Estimates, from a fitted model

# ML-estimated energy gap [eV]; ML-estimated highest optical phonon frequency [cm-1]
Zn0.75Hg0.25S 2.41 344
GeOsTe 0.60 281
Al$_{0.83}$B$_{0.17}$Sb 1.25 530
Cu2AgO2 1.45 620
Ta2Fe3O8 2.15 814
strontium erbium cesium selenide SrErCsSe$_{3}$ 3.04 193
LaGaSeSO 2.36 607
ordered Ca$_{0.25}$Ba$_{0.75}$IrS$_{3}$ 1.12 395
Ba$_{3}$Ta$_{2}$Se$_{8.85}$S$_{0.15}$ (space group P2$_{1}$/c) 1.56 296
BaSbP$_{2}$Te$_{6}$ (space group P2$_{1}$) 0.96 375
NiC2(SAs)2 1.37 1448
RbZn$_{4}$B$_{2.8}$As$_{0.2}$O$_{9}$ 2.79 1274
CsMoP$_{2}$S$_{8}$ 1.82 657
Te$_{0.2}$GeS$_{1.8}$O$_{6}$ 4.76 1131
ZnB1.94Mn0.06S4 (space group I-4) 3.48 692
Tm(GaS$_{2}$)$_{3}$ 2.85 408
KSb2Cl3O13 5.04 1082